Surrogate-model predictions for real and hypothetical materials

Cr6Fe3ZrN2 (P21)
functional: ML-DFT (r2SCAN)
ρλ along the worst axis: 81 ×10⁻¹⁶ Ω m²

tetragonal NbPt$_{2}$Ag (P4/mmm, no. 123)
functional: ML-DFT (r2SCAN)
ρλ along the worst axis: 10 ×10⁻¹⁶ Ω m²

monoclinic La$_{2}$IrGaAs (P2$_{1}$/c, no. 14)
functional: ML-DFT (r2SCAN)
ρλ along the worst axis: 48 ×10⁻¹⁶ Ω m²

orthorhombic Sc$_{5}$BiPd$_{6}$ (Immm, no. 71)
functional: ML-DFT (r2SCAN)
ρλ along the worst axis: 23 ×10⁻¹⁶ Ω m²